Rough figures, taken from calculations and perturbed at random

- GaAs, Be substituting Ga and migrating via a Ga vacancy in the -4 charge state, zinc-blende: approximate r2SCAN (remark: The guest and the vacancy have formal charges of one sign, so they may repel, and be kept together only by the definition) migration enthalpy (in all three dimensions) 2.18 eV